Estimated by a model fitted to DFT

| Crystal | Method | Work of separation [J/m²] |
|---|---|---|
| hafnium(101̄0) (P6₃/mmc) deposited on Ni₂In₃(101̄0) (P3̄m1) | surrogate r2SCAN+rVV10 | 3.5 |
| tungsten carbide (112̄0) (P6̄m2) deposited on holmium(101̄0) (P6₃/mmc) | surrogate r2SCAN+rVV10 | 3.7 |
| MgAg(100) (Pm3̄m) deposited on dicobalt boride (101) (I4/mcm) | surrogate r2SCAN+rVV10 | 3 |
| LuPd(111) (Pm3̄m) deposited on Ti₃AlC(100) (Pm3̄m) | surrogate r2SCAN+rVV10 | 2.9 |